Surrogate-model predictions

| Crystal | Symmetry | System | Functional | Result |
|---|---|---|---|---|
| cubic diamond (C) | - | nearest-neighbour pair of one Mn atom in an interstitial position and one As atom in place of a host C atom | surrogate HSE06 | binding energy with the Fermi level at mid-gap -0.5 eV |
| 4H-SiC | P63mc | nearest-neighbor pair of Ca in place of one Si atom and a B_Si substitution | ML-HSE06 | binding energy (positive if they attract) (B_Si(-1) + Ca_Si(0) → B_Si–Ca_Si(-1)) 0.86 eV |
| monoclinic HfO2 | P21/c | complex of substitutional I on the O sublattice and Si at an O site | ML-estimated HSE06 | binding energy for all-neutral constituents 3.18 eV |
| rutile SnO2 | P42/mnm | Se on the O sublattice directly beside Li at an interstitial site | ML-predicted HSE06 | binding energy with pair and constituents neutral 0.17 eV |
| bulk 2H-WSe2 | - | Mg on W's site next to Re on W's site | ML-HSE06 | binding energy for E_F pinned at the valence band's top 0.31 eV |
| zinc-blende GaAs | - | La on Ga's site next to Ta on Ga's site | ML-HSE06 | energy gain upon La_Ga(0) + Ta_Ga(0) → La_Ga–Ta_Ga(0) 0.14 eV |
| rutile TiO2 | - | Te on the O site beside Ca replacing a Ti atom | ML-estimated HSE06 | binding energy (attraction positive) for Ca_Ti(-2) + Te_O(+2) → Ca_Ti–Te_O(0) 0.56 eV |
| Hf0.5Zr0.5O2 in hafnia's polar orthorhombic form, with Hf and Zr in alternate (001) planes | - | O substituting for Zr paired with the F-on-O substitution at nearest-neighbour distance | surrogate HSE06 | neutral binding energy 3.04 eV |
| zinc-blende ZnTe | - | single Cl atom replacing Te with a single Al atom replacing Zn as its nearest neighbour | ML-estimated HSE06 | pair binding energy for a Fermi level at the valence band's top -0.15 eV |
| bulk 2H-MoS2 | - | Sb on Mo's site next to Sc on Mo's site | ML-HSE06 | complex binding energy, Sb_Mo(-1) + Sc_Mo(-1) → Sb_Mo–Sc_Mo(-2) -0.35 eV |
| tetragonal SrTiO3 | - | Fe at a site normally held by Ti paired with interstitial Mn at nearest-neighbour distance | ML-predicted HSE06 | charge-conserving binding energy for Fe_Ti(-1) + Mn_i(+3) → Fe_Ti–Mn_i(+2) 0.47 eV |
| β-Ga2O3 | - | interstitial Cu beside Mn on the Ga site | surrogate HSE06 | pair binding energy (Mn_Ga(0) + Cu_i(+2) → Mn_Ga–Cu_i(+2)) 0.32 eV |
| θ-Al2O3 | C2/m | Sr_Al substitution next to a F atom at an interstitial site | estimated HSE06 | pair binding energy at total charge -1 0.94 eV |
| wurtzite GaN | - | W replacing a Ga atom beside Ca substituting for Ga | surrogate HSE06 | binding energy associated with Ca_Ga(-1) + W_Ga(+2) → Ca_Ga–W_Ga(+1) 1.15 eV |
| zinc-blende BAs | - | nearest-neighbour pair of La substituting for B and substitutional Ta on the B site | ML-predicted HSE06 | binding energy of the complex formed via La_B(0) + Ta_B(0) → La_B–Ta_B(0) 0.21 eV |
| wurtzite AlN | P63mc | N atom at an interstitial site beside Ta in place of one Al atom | estimated HSE06 | equilibrium binding energy at mid-gap 2.47 eV |
| zinc-blende GaP | F-43m | K on Ga's site next to O on P's site | ML-estimated HSE06 | binding energy (positive if they attract) (K_Ga(0) + O_P(+1) → K_Ga–O_P(+1)) 1.81 eV |
| fluorite CeO2 | - | empty O lattice site adjacent to a vacancy left by a missing O atom | ML-HSE06 | pair binding energy for a Fermi level at mid-gap -0.55 eV |
| bulk hexagonal BN | - | C-on-B substitution and Li on the B sublattice side by side | ML-predicted HSE06 | binding energy, neutral complex from neutral partners 3.91 eV |
| zinc-blende GaSb | - | As on the Sb site paired with Zn substituting for Ga | surrogate HSE06 | binding energy with the Fermi level at the valence band's top 0.08 eV |
| bixbyite In2O3 | Ia-3 | nearest-neighbor pair of a missing oxygen atom and a calcium atom occupying an indium site | ML-HSE06 | E_B (neutral) 2.93 eV |
| diamond cubic Si | Fd-3m | Ge on Si's site next to interstitial Mn | ML-estimated HSE06 | reaction energy gain for Ge_Si(0) + Mn_i(+1) → Ge_Si–Mn_i(+1) 0.05 eV |
| germanium | - | Cl on the Ge sublattice as a nearest neighbour of a single Ga atom replacing Ge | surrogate HSE06 | charge-conserving binding energy for Cl_Ge(+2) + Ga_Ge(-1) → Cl_Ge–Ga_Ge(+1) 1.2 eV |
| SiGe, ordered as zinc blende (the real alloy is random) | - | one B atom in place of a host Ge atom directly beside the W_Si substitutional defect | ML-predicted HSE06 | reaction energy gain for B_Ge(-1) + W_Si(+2) → B_Ge–W_Si(+1) 0.68 eV |